These notes report only estimates from a machine-learned model of what the named methods would give, not calculations or measurements. Some random noise has been added.

The ML-predicted r2SCAN value of the segregation energy per atom (most stable interface position minus a position inside the semiconductor) for Zn on a host lattice site located at the Si(110)/Zn boundary (remark: an idealized interface) is -1.5 eV.
Evaluating the relaxed work of separation for a layer of Pd(001) on a substrate of rock salt-type TiN(001) with 7.0 atoms of S per square nanometre sandwiched between them (remark: this method has passed no lab check, and failed one on pairs that react) with ML-predicted r2SCAN+rVV10 gives about 1.51 J/m2.
The predicted neutral binding energy (referenced to the two isolated neutral defects, positive if pairing is favoured) for the nearest-neighbour pair of the Mo_Sr substitutional defect and Zr at an interstitial site in tetragonal SrTiO3, using ML-predicted HSE06, is 4.1 eV.
In the case of an interstitial Pt atom at the interface of amorphous Al0.6Hf0.4O1.7 on SiGe(001) (remark: an idealized interface; a learned potential made the glass), the dopant segregation energy (best interface site relative to the semiconductor interior, negative if the interface is preferred) from ML-predicted r2SCAN is -0.17 eV.
System: an interface between TaSn2 and SiGe(001) containing C occupying one Si site (remark: an idealized interface); functional: ML-predicted r2SCAN; segregation energy per dopant atom: about -0.5 eV.
What does ML-predicted r2SCAN give for the relaxed work of separation of the interface between Cr(110) and TiSi-ended Mn5Si3-type Ti5Si3(10-11) containing H at a dose of 9.0e14 cm^-2 (remark: not checked against measurements)? 2.9 J/m².
In ML-predicted HSE06, the binding energy (drop in energy from two distant neutral defects to one neutral pair) associated with a pair of adjacent defects in bulk 2H-WS2 comprising a single Ba atom replacing W and a single Cl interstitial is about 1.3 eV.
Result for the Na-on-Ge substitution directly beside P at a site normally held by Si in SiGe (F-43m), ML-predicted HSE06 level, pair dissociation energy (energy needed to split the neutral pair into isolated neutral defects): 1.83 eV.
ML-predicted HSE06 pairing energy (isolated neutral defects minus neutral pair, positive if bound) for a defect pair in tetragonal SrTiO3 with Cu at an interstitial site next to a single Pd interstitial: 1.0 eV.
Here the dopant segregation energy (positive if the dopant prefers the semiconductor interior to every interface site) for one H atom in an interstitial position at an interface site in the Er3Si5/Si(110) stack (remark: an idealized interface) is given by ML-predicted r2SCAN as about -1.7 eV.
For reference, the ML-predicted HSE06 defect binding energy (pair and separate parts all uncharged, positive means bound) for a complex of Co at an interstitial site and one Se atom in place of a host P atom at nearest-neighbour separation in zinc-blende InP is 0.22 eV.
We report the ML-predicted r2SCAN dopant segregation energy (best interface site relative to the semiconductor interior, negative if the interface is preferred) for one Zn atom in place of a host Si atom at the Si(001) face beneath a layer of Ba (remark: an idealized interface) as -1.9 eV.
The work of adhesion (energy per area to part the interface into relaxed surfaces, leaving the impurity where the energy is lower) for the RuAl(110)/MgAl2O4(001) (spinel structure) interface after the addition of an amount of N equivalent to 0.90 ML (remark: this method failed a lab check: a work of adhesion's change between two substrates), according to ML-predicted r2SCAN+rVV10, is about 0.56 J/m².
